Learned estimates of DFT results (not calculations)

SrCo<sub>5</sub>As<sub>3</sub> in Cmcm was studied in ML-r²SCAN+rVV10, where its shear modulus equals 68 GPa.
A neutral missing Al atom in La<sub>3</sub>AlN in Pm-3m (Al-rich) was studied in ML-r²SCAN+rVV10, where its E<sub>f</sub> equals 2.92 eV.
Within ML-r²SCAN with HSE06's shift, a-Ge<sub>15</sub>As<sub>5</sub>S<sub>80</sub> (remark: a learned potential made the glass; this method failed a lab check) is found to have an estimated optical band gap (Tauc) of 2.44 eV.
Within ML-RPBE, the (112) surface of PdMnScIr5 in P4/mmm is found to have a RPBE adsorption energy of H of -0.58 eV.